Surrogate-model predictions for known or invented materials.

* amorphous La56Hf25Ti19 oxide: ML-r2SCAN with HSE06's shift (remark: a learned potential made the glass; this method failed a lab check) predicted E$_{g}$ (Tauc) 4.69 eV
* amorphous Zn$_{22}$Te$_{49}$S$_{29}$ (at.%): ML-r2SCAN with HSE06's shift (remark: a learned potential made the glass; this method failed a lab check) predicted E$_{g}$ (Tauc) 0.78 eV
* amorphous Ga$_{23}$Ge$_{30}$Sb$_{18}$Te$_{29}$ (at.%): ML-r2SCAN with HSE06's shift (remark: a learned potential made the glass; this method failed a lab check) predicted E$_{g}$ (Tauc) 0.48 eV
* amorphous Sb$_{15}$P$_{10}$Te$_{56}$Se$_{19}$ (at.%): ML-r2SCAN with HSE06's shift (remark: a learned potential made the glass; this method failed a lab check) predicted E$_{g}$ (Tauc) 0.66 eV
* amorphous HfO$_{2}$–ZrO$_{2}$–Al$_{2}$O$_{3}$–La$_{2}$O$_{3}$ (44.8 mol% HfO$_{2}$, 33.9 mol% ZrO$_{2}$, 14.5 mol% Al$_{2}$O$_{3}$, 6.7 mol% La$_{2}$O$_{3}$): ML-r2SCAN with HSE06's shift (remark: a learned potential made the glass; this method failed a lab check) predicted E$_{g}$ (Tauc) 5.41 eV
* amorphous In$_{15}$Te$_{43}$S$_{42}$ (at.%): ML-r2SCAN with HSE06's shift (remark: a learned potential made the glass; this method failed a lab check) predicted E$_{g}$ (Tauc) 0.70 eV
* amorphous GeO$_{2}$–SiO$_{2}$–Ga$_{2}$O$_{3}$ (73.1 mol% GeO$_{2}$, 19.4 mol% SiO$_{2}$, 7.5 mol% Ga$_{2}$O$_{3}$): ML-r2SCAN with HSE06's shift (remark: a learned potential made the glass; this method failed a lab check) predicted E$_{g}$ (Tauc) 4.75 eV
* amorphous Pb$_{49}$Si$_{24}$N$_{27}$ (at.%): ML-r2SCAN with HSE06's shift (remark: a learned potential made the glass; this method failed a lab check) predicted E$_{g}$ (Tauc) 1.40 eV